Compound; Symmetry; Functional; Result
IrGe₂(010) surface; Pnnm; ML-RPBE; ΔE_H (RPBE) -0.22 eV
Ac₃VO₇(112̄0) surface; P6₃; ML-r2SCAN meta-GGA; r2SCAN-calculated hydrogen adsorption energy ΔE_H -0.48 eV